Machine-learning estimates, not calculations

At the surrogate HSE06 hybrid DFT level, a complex of an O self-interstitial and Te on the O site in monoclinic gallium(III) oxide (remark: shallow levels aren't counted) shows a (+5/+4) CTL above the VBM of 0.48 eV. At the estimated HSE06 hybrid DFT level, a complex of a substitutional Pt dopant and a substitutional Pd dopant in silicon (remark: shallow levels aren't counted) shows a (+2/+1) CTL above the VBM of 0.06 eV. According to ML-predicted HSE06 hybrid DFT, a complex of Sr on the Si site and S on the O site in low quartz (silica) (remark: shallow levels aren't counted) has a (0/-1) CTL above the VBM of 3.73 eV. At the ML-estimated HSE06 hybrid DFT level, a complex of a Co interstitial and P on the O site in hafnia (Pca21, orthorhombic) (remark: shallow levels aren't counted) shows a (+8/+7) CTL above the VBM of 1.04 eV. At the estimated HSE06 hybrid DFT level, a complex of Cl on the O site and Ag on the Zr site in m-zirconium dioxide (remark: shallow levels aren't counted) shows a (0/-1) CTL above the VBM of 1.66 eV. According to ML-estimated HSE06 hybrid DFT, a complex of an O self-interstitial and Br on the O site in hexagonal germania (remark: shallow levels aren't counted) has a (+1/0) CTL above the VBM of 2.41 eV. At the surrogate HSE06 hybrid DFT level, a complex of antisite O on the N sublattice and Mg on the Si site in sinoite (disilicon dinitride oxide) (remark: shallow levels aren't counted) shows a (+1/0) CTL above the VBM of 0.59 eV. According to ML-predicted HSE06 hybrid DFT, a complex of In on the La site and Cd on the La site in A-type lanthana (remark: shallow levels aren't counted) has a (-1/-3) CTL above the VBM of 4.76 eV. At the ML-HSE06 hybrid DFT level, a complex of P on the N site and Mn on the Ga site in gallium nitride (remark: shallow levels aren't counted) shows a (0/-1) CTL above the VBM of 2.12 eV. According to ML-estimated HSE06 hybrid DFT, a complex of a missing O atom and Zn on the Zr site in ordered Hf0.5Zr0.5O2 (Pc, monoclinic) (ordered alloy) (remark: shallow levels aren't counted) has a (+2/0) CTL above the VBM of 0.94 eV. According to surrogate HSE06 hybrid DFT, a complex of a missing C atom and Au on the C site in 4H-silicon carbide (remark: shallow levels aren't counted) has a (+2/+1) CTL above the VBM of 0.68 eV. According to surrogate HSE06 hybrid DFT, a vacancy of S next to interstitial K in 2H-MoS2 (P63/mmc) (remark: shallow levels aren't counted) has a (+1/0) CTL above the VBM of 0.37 eV. According to ML-HSE06 hybrid DFT, a complex of Sr on the Zn site and K on the Zn site in zinc oxide (remark: shallow levels aren't counted) has a (+1/-1) CTL above the VBM of 0.33 eV. At the surrogate HSE06 hybrid DFT level, a complex of N on the As site and Br on the As site in gallium arsenide (remark: shallow levels aren't counted) shows a (+2/0) CTL above the VBM of 0.97 eV. At the ML-predicted HSE06 hybrid DFT level, a complex of a Na interstitial and Mg on the In site in bixbyite indium(III) oxide (remark: shallow levels aren't counted) shows a (+1/0) CTL above the VBM of 0.37 eV. At the ML-estimated HSE06 hybrid DFT level, a complex of a substitutional Zn dopant and a substitutional Ga dopant in cubic diamond (carbon) (remark: shallow levels aren't counted) shows a (+1/0) CTL above the VBM of 0.59 eV. At the ML-HSE06 hybrid DFT level, a complex of a substitutional Zn dopant and a substitutional Al dopant in germanium (remark: shallow levels aren't counted) shows a (-2/-3) CTL above the VBM of 0.52 eV. According to surrogate HSE06 hybrid DFT, a complex of a F interstitial and Na on the W site in 2H-tungsten diselenide (remark: shallow levels aren't counted) has a (-2/-3) CTL above the VBM of 1.3 eV. At the ML-estimated HSE06 hybrid DFT level, a complex of Hf on the Al site and Fe on the Al site in corundum (aluminum oxide) (remark: shallow levels aren't counted) shows a (+1/0) CTL above the VBM of 3.43 eV. According to ML-predicted HSE06 hybrid DFT, As on Si's site next to a vacancy of N in beta-Si3N4 (P63/m) (remark: shallow levels aren't counted) has a (+2/0) CTL above the VBM of 1.75 eV. According to ML-estimated HSE06 hybrid DFT, a complex of an O self-interstitial and Br on the O site in cuprite (copper(I) oxide) (remark: shallow levels aren't counted) has a (+1/0) CTL above the VBM of 0.49 eV. According to ML-HSE06 hybrid DFT, a complex of Se on the O site and Na on the Mg site in magnesium oxide (remark: shallow levels aren't counted) has a (+4/+3) CTL above the VBM of 0.08 eV. At the ML-HSE06 hybrid DFT level, a complex of a missing Y atom and Mg on the Y site in cubic yttria (remark: shallow levels aren't counted) shows a (-2/-4) CTL above the VBM of 2.28 eV. At the ML-HSE06 hybrid DFT level, a complex of P on the B site and C on the B site in h-boron nitride (P63/mmc, hexagonal) (remark: shallow levels aren't counted) shows a (0/-1) CTL above the VBM of 4.53 eV. At the ML-HSE06 hybrid DFT level, a complex of O on the N site and Fe on the Al site in aluminum nitride (remark: shallow levels aren't counted) shows a (+1/0) CTL above the VBM of 2.34 eV.